Output of a DFT surrogate for possibly hypothetical materials:

When IrRh3K4S8 [R-3m] is calculated with ML-DFT-r2SCAN, the E_form is -0.92 eV per atom.
We ran ML-DFT-r2SCAN on amorphous Ca84Mg14Pd2 (remark: a learned potential made the glass) and found that its density is 2.05 g/cm3.
We ran ML-BEEF-vdW, on RPBE's structures on a Cu3V(111) slab [Pm-3m] and found that its BEEF-vdW oxygen adsorption energy E_ads is -1.31 eV.
We ran ML-DFT-r2SCAN on HfSi2O6 [C2/c] (temperature: 300) and found that its κ_L (avg., isotopically pure, 300 K, r2SCAN-BTE) is 10.1 W/(m·K).
When a film of a-Hf0.7In0.3O1.85 on 1L-WSe2 is calculated with ML-r2SCAN with hybrid band edges (remark: a learned potential made the glass; this method failed a lab check), the ΔE_c (insulator relative to the semiconductor) is 0.45 eV.
We ran ML-r2SCAN, quasi-harmonic to first order on Ca3Cs12Ge4I2 [P21/c] and found that its r²SCAN orientation-averaged coefficient of linear thermal expansion at 300 K is 28.5 10⁻⁶/K.
We ran ML-r2SCAN+rVV10 on a ScAl3N4(010) [wurtzite (11-20)]/TiO2(101) (I41/amd) stack (remark: this method failed a lab check) and found that its work per unit area to separate the interface into two free surfaces is 1.57 J m⁻².
We ran ML-r2SCAN0 on RbCa23Zr3NbTe32 [Fmm2] and found that its low-frequency dielectric constant is 12.7.
We ran ML-DFT-r2SCAN on largely disordered Sb/a-ZrO2 (remark: a learned potential made the glass) and found that its rigid work of separation is 0.32 J m⁻².
When a Ti3C2Cd(0001) slab [P63/mmc] is calculated with ML-DFT-r2SCAN, the specific surface energy is 1.46 J m⁻².
We ran ML-r2SCAN+rVV10 with HSE06 band edges on P63mc InN(11-20) on P4/nmm SrHCl(001) and found that its ΔE_v (film relative to the substrate) is 1.12 eV.
We ran ML-DFT-r2SCAN on GaSiO3 [P-31m] and found that its low-frequency dielectric constant is 7.9.
When Li replacing Mg in MgSrSbF [P4/nmm] is calculated with ML-DFT-HSE06 (remark: further charges may be stable), the trap level E_t − E_v (0/-) is 0.02 eV.
When Pb(111)/1L-PbI2 is calculated with ML-r2SCAN+rVV10, the unrelaxed W_sep is 0.25 J m⁻².
We ran ML-DFT-r2SCAN on the interchange of one Si atom and one Cu atom in Cu2SiO4 [Pnma] (charge: 0) and found that its close anti-site pair energy is 3.75 eV.
We ran ML-r2SCAN+rVV10 on a BeIrSr(001) slab [P4/nmm] and found that its work function is 2.75 eV.